Task: estimate the ML-r2SCAN+rVV10 with HSE06 band edges result for TiN(001) on Sc2O3(110) (bixbyite structure).
Answer: electron barrier 1.50 eV